Estimates, from a fitted model

For each compound: ML-estimated lattice constant c [angstroms]; ML-estimated room-temperature thermal conductivity [W/(m K)]; ML-estimated bulk modulus [GPa]; ML-estimated atomic volume [Å³]; ML-estimated melting temperature T_m [K]
tetragonal RuYbSi₃ (I4mm, #107) is 10.21 13 125 16.55 1600
hexagonal MnNi₄Gd (P6/mmm, #191) is 4.844 24 136 14.23 1600
hexagonal Pb₄Mn₆LuGe₂ (P6/mmm, #191) is 6.85 5.0 63 18.45 1200
rhombohedral PtMgF₆ (R3̄, #148) is 13.89 3.5 31.8 12.27 950
tetragonal Pb₂CF₂O₃ (P4/mbm, #127) is 7.19 0.9 48.1 14.67 980
I4/mmm Ce2YO2 is 11.66 7.0 59 21.6 1900
P63/m Nd9Bi16Cl3 is 5.61 7.2 63 29.3 1400
R-3m Sn0.8016Ge3.2064P2.92 is 20.89 5.5 52 21.0 810
tetragonal Li₁.₈₄K₀.₁₆Eu₁.₈₆Nb₃O₁₀ (I4/mmm, #139) is 17.54 2.0 127 12.53 1700
hexagonal Zr₀.₂₁Ti₀.₇₉B₂ (P6/mmm, #191) is 4.202 100 244 8.91 3300
tetragonal CaNi₂Zn₂ (I4/mmm, #139) is 8.48 57 81 16.63 1100
R-3c BaMnCd3O6 is 12.41 1.5 120 13.44 1600
hexagonal SiRh₂C (P6₃/mmc, #194) is 7.12 18 222 11.82 1700
tetragonal Mn₃Sr₂P₂O₂ (I4/mmm, #139) is 18.76 2.9 70 16.71 1600
hexagonal CoSnSm (P6̄2m, #189) is 4.309 2.2 90 20.9 1500
rhombohedral ScHBr (R3̄m, #166) is 17.82 2.9 36.2 17.28 1200
tetragonal LaAg₀.₈₅Au₀.₁₅Sb₂ (P4/nmm, #129) is 11.44 19 71 26.2 1400
P-421m La2Si1.3Ga0.5O3.5N4.7 is 6.28 3.5 119 13.62 1600
P63/mmc GaHo2Ni3 is 8.14 16 107 16.55 1500